amorphous Al77Ti15W8 oxide / ML-r²SCAN+rVV10 (remark: a learned potential made the glass) / mass density ρm: 3.80 g/cm3
ScNb3O9 [C2/m] / ML-r²SCAN+U / bulk elastic modulus: 131 GPa
Li8HgSn11Br32 [C2/m] / ML-HSEsol / predicted Eg: 2.48 eV
AlIr16Pb3 [I4/m], (1 2 1) face / ML-RPBE / E_ads(H) from RPBE: -0.42 eV